Surrogate-model predictions

According to estimated HSE06, substitutional Re on the C sublattice diffusing with a C vacancy [-2] in 4H-SiC has a migration barrier of 3.76 eV.
According to ML-HSE06, Se interstitial in charge state 0 in BN (hexagonal) has a migration energy of 0.19 eV.
At the surrogate HSE06 level, manganese migration by the interstitial mechanism in TiO2 [I41/amd] (anatase, charge +1) shows an activation energy for migration of 1.08 eV.
At the estimated HSE06 level, Ca substituting for Zr paired with the Cu_Zr substitutional defect at nearest-neighbour distance in baddeleyite (ZrO2) shows a defect-pair binding energy for Ca_Zr(0) + Cu_Zr(-1) → Ca_Zr–Cu_Zr(-1) of 1.22 eV.